| Formula | Theory | Result |
|---|---|---|
| tetragonal GeO₂ (101)/CuInS₂ (103) interface | ML-r2SCAN+rVV10 with HSE06 band edges | valence band offset Ev(GeO₂) − Ev(CuInS₂) -2.5 eV |
| BP (111)A/SrHCl (001) interface | ML-r2SCAN+rVV10 with HSE06 band edges | valence band offset Ev(BP) − Ev(SrHCl) 1.4 eV |